Estimates from a network trained on simulations for possibly hypothetical materials (not first-principles results).

When La₃PdAg₃ (No. 44) is calculated with ML-DFT (r2SCAN), the elastic constant C13 is 44 GPa.
We ran ML-r²SCAN+rVV10 on Ba₂Zr₃InSb₂As (No. 107) and found that its elastic constant C13 is 31 GPa.
When CoTe₈PdPt₂ (No. 10) is calculated with ML-DFT (r2SCAN), the elastic constant C13 is 37 GPa.
When ZnMg₃Bi₄ (No. 123) is calculated with ML-DFT (r2SCAN), the elastic constant C13 is 35 GPa.
When La₃Al₄Ge₂ (No. 12) is calculated with ML-DFT (r2SCAN), the elastic constant C13 is 30 GPa.
We ran ML-r²SCAN+rVV10 on Fr₃BAs₂ (No. 2) and found that its elastic constant C13 is 13 GPa.
When Nb2Al3Zn5Fe (R3) is calculated with ML-DFT (r2SCAN), the elastic constant C13 is 69 GPa.
When Ba₂Sr₂Si₃NiGe₄ (No. 35) is calculated with ML-DFT (r2SCAN), the elastic constant C13 is 32 GPa.
We ran ML-DFT (r2SCAN) on La2CuP3 (P6/mmm) and found that its elastic constant C13 is 55 GPa.
We ran ML-DFT (r2SCAN) on Mg₂Al₅InGa₂Ni₈ (No. 166) and found that its elastic constant C13 is 71 GPa.
We ran ML-DFT (r2SCAN) on Sr₂Ni₃P₃ (No. 71) and found that its elastic constant C13 is 58 GPa.
When Dy7Sc2Zn7Sn21W (Amm2) is calculated with ML-DFT (r2SCAN), the elastic constant C13 is 48 GPa.
We ran ML-DFT (r2SCAN) on Ca5Y2Cu5B3Pd15 (P6/mmm) and found that its elastic constant C13 is 79 GPa.
When Co₂SbIrRh (No. 12) is calculated with ML-r²SCAN+rVV10, the elastic constant C13 is 135 GPa.
We ran ML-DFT (r2SCAN) on La3Al2Si4 (C2/m) and found that its elastic constant C13 is 44 GPa.
When HgGeTe (No. 156) is calculated with ML-r²SCAN+rVV10, the elastic constant C13 is 22 GPa.
When Nb₃Si₃Mo₇W₄ (No. 119) is calculated with ML-DFT (r2SCAN), the elastic constant C13 is 165 GPa.
We ran ML-DFT (r2SCAN) on BaMgPd₄Sn₂ (No. 31) and found that its elastic constant C13 is 47 GPa.
We ran ML-DFT (r2SCAN) on MnNi₄Zn₅ (No. 123) and found that its elastic constant C13 is 136 GPa.
We ran ML-r²SCAN+rVV10 on Li₃SnTe₄ (No. 121) and found that its elastic constant C13 is 21 GPa.
When BaAgN₂ (No. 63) is calculated with ML-r²SCAN+rVV10, the elastic constant C13 is 37 GPa.
We ran ML-DFT (r2SCAN) on Nb₂SnIn (No. 65) and found that its elastic constant C13 is 87 GPa.
When Y₇Zr₁₇Mn₂Ni₇Pd (No. 63) is calculated with ML-DFT (r2SCAN), the elastic constant C13 is 69 GPa.
When CuFe₂RbSe₄ (No. 121) is calculated with ML-r²SCAN+U and PBEsol+U, the elastic constant C13 is 22 GPa.